Calculated results with some random noise added

formula, space group, system, method, remark, result
monoclinic ZrO2, P21/c, substitutional Ca on the Zr site as a nearest neighbour of substitutional Sc on the Zr site, approximate HSE06, the host may rearrange around Ca_Zr–Sc_Zr(0); the host may rearrange around Ca_Zr–Sc_Zr(-1), energy of the 0/-1 transition above the valence band top 0.68 eV
HfO2, Pca21, nearest-neighbor pair of substitutional Mg on the Hf sublattice and F at an O site, approximate HSE06, the host may rearrange around F_O–Mg_Hf(+1), energy of the +1/-1 transition above the valence band top 0.96 eV
cubic In2O3, -, nearest-neighbor pair of an O interstitial and a Ga atom occupying an In site, approximate HSE06, -, energy of the +2/+1 transition above the valence band top 0.37 eV
α-Al2O3, -, Ti on the Al site next to Zn at an Al site, approximate HSE06, -, -1/-2 ionization level above the VBM 6.76 eV
hexagonal La2O3, -, interstitial O next to interstitial O, approximate HSE06, -, "0/-2 level, VBM-referenced 1.59 eV"
alpha-quartz SiO2, P3221, Li interstitial, approximate HSE06, the host may rearrange around Li_i(-1), thermodynamic +1/-1 level above the valence band 7.13 eV
HfZrO4, Pc, "Si occupying one Hf site as a nearest neighbour of Ga on the Hf sublattice, an ordered alloy", approximate HSE06, the host may rearrange around Ga_Hf–Si_Hf(+1); the host may rearrange around Ga_Hf–Si_Hf(+2), thermodynamic charge transition level (+2/+1) from the valence band 0.49 eV
bulk hexagonal BN, -, Si on B's site next to a vacancy of N, approximate HSE06, -, ε(+2/+1) referenced to the valence band edge 1.03 eV
4H-SiC, -, Mg on Si's site, approximate HSE06, -, location of ε(-1/-2) above the valence band edge 0.67 eV
C, Fd-3m, Si at a site normally held by C directly beside Sn substituting for C, approximate HSE06, Si_C–Sn_C(-2) may not be converged, transition level above valence band (0/-2) 4.12 eV
HfSiO4, I41/amd, first-neighbour pair formed by Al occupying one Si site and the N-on-O substitution, approximate HSE06, the host may rearrange around Al_Si–N_O(+2), +3/+2 thermodynamic level (from VBM) 2.12 eV
wurtzite GaN, -, complex of manganese replacing a gallium atom and oxygen in place of one nitrogen atom, approximate HSE06, -, transition level for +1/0 relative to the VBM 1.02 eV